Estimates for ideal, clean interfaces

ML-estimated r²SCAN+rVV10 predicts that Al (111) covered by TiRe (100) has a work of separation of 4.9 J/m².
ML-estimated r²SCAN+rVV10 predicts that Pm-3m TiRu(110) on C2/m Nb6C5(11-1) has a work of separation of 4.01 J/m².
ML-estimated r²SCAN+rVV10 predicts that Ag (001) deposited on FeSi-structured RhSi (110) (remark: this method has passed no lab check, and failed one on pairs that react) has a work of separation of 2.14 J/m².
ML-estimated r²SCAN+rVV10 gives P-6m2 ZrTe(11-20) on C2/m Sr2Ru3O10(100) a work of separation of 3.66 J/m².
ML-estimated r²SCAN+rVV10 predicts that ZrGe<sub>2</sub> (021) covered by Pt<sub>3</sub>Ge (211) has a work of separation of 2.81 J/m².
ML-estimated r²SCAN+rVV10 gives PbS (110) covered by Mg (0001) (remark: this method failed a lab check: work of separation) a work of separation of 0.76 J/m².
ML-estimated r²SCAN+rVV10 predicts that WSe<sub>2</sub> (0001) covered by Ra (110) (remark: this method failed a lab check: work of separation) has a work of separation of 0.74 J/m².
ML-estimated r²SCAN+rVV10 gives Ga (111) covered by Ag (111) a work of separation of 1.78 J/m².
ML-estimated r²SCAN+rVV10 predicts that MoP (10-10) covered by CoSi (100) has a work of separation of 3.04 J/m².
ML-estimated r²SCAN+rVV10 predicts that cubic ZnS (100) covered by Hf<sub>3</sub>Te<sub>2</sub> (001) (remark: this method failed a lab check: work of separation) has a work of separation of 0.45 J/m².
ML-estimated r²SCAN+rVV10 gives CuAl (10-1) covered by SrHg (100) a work of separation of 2.06 J/m².
ML-estimated r²SCAN+rVV10 gives F-43m GaN(110) on Cmce BaSiN2(010) a work of separation of 0.82 J/m².
ML-estimated r²SCAN+rVV10 gives LiRhO<sub>2</sub> (0001) covered by TmMg (110) (remark: this method failed a lab check: work of separation) a work of separation of 2.46 J/m².
ML-estimated r²SCAN+rVV10 gives LiH (100) covered by Ba<sub>3</sub>Nb<sub>2</sub>O<sub>8</sub> (01-12) a work of separation of 0.41 J/m².
ML-estimated r²SCAN+rVV10 gives Pnnm FeAs2(001) on Pnnm RuSb2(010) a work of separation of 2.06 J/m².
ML-estimated r²SCAN+rVV10 gives NaLuS<sub>2</sub> (10-14) covered by Ga<sub>2</sub>Se<sub>3</sub> (010) a work of separation of 0.64 J/m².
ML-estimated r²SCAN+rVV10 predicts that Li<sub>2</sub>CeP<sub>2</sub> (0001) covered by WC (10-10) (remark: this method failed a lab check: work of separation) has a work of separation of 0.96 J/m².
ML-estimated r²SCAN+rVV10 predicts that OsSb<sub>2</sub> (010) covered by YCu<sub>5</sub> (10-10) (remark: this method failed a lab check: work of separation) has a work of separation of 2.06 J/m².
ML-estimated r²SCAN+rVV10 predicts that I41/amd ZrSiO4(100) on F-43m TaRuSb(110) has a work of separation of 1.86 J/m².
ML-estimated r²SCAN+rVV10 gives Cr<sub>3</sub>Si (100) covered by ZrNi<sub>3</sub> (10-10) a work of separation of 4.52 J/m².
ML-estimated r²SCAN+rVV10 predicts that LuS (100) covered by MoP (10-11) has a work of separation of 2.29 J/m².
ML-estimated r²SCAN+rVV10 gives Im-3m Li(100) on P63/mmc NiAs(10-11) a work of separation of 2.22 J/m².
ML-estimated r²SCAN+rVV10 predicts that PbS (111) covered by ZnCl<sub>2</sub> (100) has a work of separation of 0.31 J/m².
ML-estimated r²SCAN+rVV10 gives ZrRh<sub>3</sub> (100) covered by Cr<sub>2</sub>AlC (0001) a work of separation of 5.61 J/m².
ML-estimated r²SCAN+rVV10 gives C2/m Y2Si2O7(110) on R-3m Ba2NF(01-12) a work of separation of 0.66 J/m².
ML-estimated r²SCAN+rVV10 predicts that Li (100) covered by Ti<sub>3</sub>AlC<sub>2</sub> (0001) has a work of separation of 1.82 J/m².
ML-estimated r²SCAN+rVV10 gives Au (001) deposited on scheelite-structured LiYF<sub>4</sub> (101) (remark: this method failed a lab check: a work of adhesion's change between two substrates) a work of separation of 0.41 J/m².
ML-estimated r²SCAN+rVV10 predicts that ZnV<sub>2</sub>O<sub>6</sub> (001) covered by Te<sub>3</sub>SeO<sub>8</sub> (001) has a work of separation of 0.55 J/m².
ML-estimated r²SCAN+rVV10 gives CoSi<sub>2</sub> (111) covered by Ti<sub>4</sub>O<sub>5</sub> (101) a work of separation of 3.74 J/m².
ML-estimated r²SCAN+rVV10 predicts that InTe (100) covered by Sc<sub>3</sub>InN (110) has a work of separation of 1.91 J/m².
ML-estimated r²SCAN+rVV10 predicts that GeS (100) covered by KN<sub>3</sub> (001) has a work of separation of 0.22 J/m².
ML-estimated r²SCAN+rVV10 predicts that P63/mmc Zr(10-11) on Fddd Ag2SeO4(001) (remark: this method failed a lab check: work of separation) has a work of separation of 6.78 J/m².